1. Rb3AgS2 (R-3c, #167), antisite S on the Rb sublattice (S(Rb)), in the growth that favours it most: ML-r²SCAN with HSE06 band edges (remark: further charges may be stable) defect formation energy at the valence band maximum (q = 0) 1.85 eV
2. Sr6NiGa2 (P-62m, #189): ML-r²SCAN interband contribution to ε_2 at 1 eV 27.9